A fitted model's guesses for known or invented materials (not first-principles results)

ML-r2SCAN run on Co3 Hf2 In1 Y1 in Pmmm, no. 47 finished: heat of formation = -0.26 eV atom⁻¹
ML-r2SCAN run on amorphous Si51Sr37Mg12 oxide (remark: a learned potential made the glass) finished: zero-frequency dielectric constant = 8.5